Rough figures, taken from calculations and perturbed at random

* aluminum nitride, H_i–N_i pair: approximate HSE06 hybrid DFT (remark: H_i–N_i(-4) may not be converged) trap level Et − Ev (-4/-2) 5.4 eV
* α-alumina, C_Al–Hf_Al pair: approximate HSE06 hybrid DFT (remark: C_Al–Hf_Al(0) has rearranged away from the named sites) trap level Et − Ev (0/+2) 4.49 eV
* monoclinic gallium oxide, In_Ga–V_Ga pair: approximate HSE06 hybrid DFT (remark: In_Ga–v_Ga can rearrange into a lower defect) trap level Et − Ev (-1/0) 1.48 eV
* aluminum arsenide, Si_Al–Si_Al pair: approximate HSE06 hybrid DFT trap level Et − Ev (0/+2) 1.02 eV
* 2H-tungsten disulfide in P6_3/mmc, #194, V_S–V_W pair: approximate HSE06 hybrid DFT (remark: a lower state of v_S–v_W(-1) may be missing) trap level Et − Ev (-1/0) 0.2 eV
* diamond cubic Si in Fd-3m, C on Si's site next to interstitial H: approximate HSE06 hybrid DFT trap level Et − Ev (0/+1) 0.01 eV
* 2H-tungsten diselenide, O_Se–P_Se pair: approximate HSE06 hybrid DFT trap level Et − Ev (-1/0) 0.25 eV
* hafnium oxide in Pca2_1, #29, Al_Hf–Y_Hf pair: approximate HSE06 hybrid DFT (remark: the host may rearrange around Al_Hf–Y_Hf(+1)) trap level Et − Ev (0/+1) 0.34 eV
* cubic diamond (carbon), Be_C–Si_C pair: approximate HSE06 hybrid DFT trap level Et − Ev (-1/0) 3.45 eV
* cubic Sc2O3 in Ia-3, Mg on Sc's site next to Zr on Sc's site: approximate HSE06 hybrid DFT trap level Et − Ev (-2/0) 5.28 eV
* alpha-quartz SiO2 in P3221, Ge on Si's site next to Sn on Si's site: approximate HSE06 hybrid DFT trap level Et − Ev (-1/0) 6.28 eV
* bixbyite In2O3 in Ia-3, S on O's site: approximate HSE06 hybrid DFT trap level Et − Ev (0/+2) 1.95 eV
* alpha-quartz germanium dioxide, P_Ge–V_Ge pair: approximate HSE06 hybrid DFT (remark: the host may rearrange around P_Ge–v_Ge(0); P_Ge–v_Ge can rearrange into a lower defect) trap level Et − Ev (-1/0) 3.34 eV
* wurtzite beryllium oxide, B_Be–B_Be pair: approximate HSE06 hybrid DFT trap level Et − Ev (0/+2) 6.09 eV
* molybdenite (molybdenum disulfide) in P6_3/mmc, #194, Se_S–V_S pair: approximate HSE06 hybrid DFT (remark: Se_S–v_S(-1) has its parts in two layers) trap level Et − Ev (-1/0) 0.81 eV
* gallium arsenide, N_As–V_Ga pair: approximate HSE06 hybrid DFT trap level Et − Ev (-3/-2) 0.72 eV
* IGZO in P2/m, #10, Zn_Ga–V_In pair, ordered alloy: approximate HSE06 hybrid DFT (remark: Zn_Ga–v_In(0) can rearrange into a lower defect; the host may rearrange around Zn_Ga–v_In(0); the host may rearrange around Zn_Ga–v_In(-1); Zn_Ga–v_In can rearrange into a lower defect) trap level Et − Ev (-1/0) 1.3 eV
* cassiterite (tin dioxide), Sb_Sn–Zn_Sn pair: approximate HSE06 hybrid DFT trap level Et − Ev (+1/+2) 0.32 eV
* 4H-SiC in P63mc, Ge on Si's site next to interstitial C: approximate HSE06 hybrid DFT trap level Et − Ev (-2/-1) 2.37 eV
* baddeleyite (zirconia), C_O–La_Zr pair: approximate HSE06 hybrid DFT trap level Et − Ev (0/+3) 3.09 eV
* CaF2 in Fm-3m, Y on Ca's site next to a vacancy of F: approximate HSE06 hybrid DFT trap level Et − Ev (0/+1) 7.82 eV